AlO4Ta [No. 12], V_{Ta} by ML-r2SCAN with HSE06 band edges (remark: further charges may be stable) -> charge-state transition level (0/-1) referenced to the VBM 2.03 eV
Ba3Cl2O5Yb2 [No. 139] by ML-r2SCAN -> formation enthalpy -3.18 eV/atom
amorphous Si19Sb3Te51Se27 (at.%) by an ML model of a learned potential -> ρ_mass 4.45 g/cm³
amorphous (Al2O3)0.562(Y2O3)0.343(SrO)0.095 by ML-r2SCAN with HSE06's shift (remark: a learned potential made the glass; this method failed a lab check) -> predicted Tauc optical gap 5.66 eV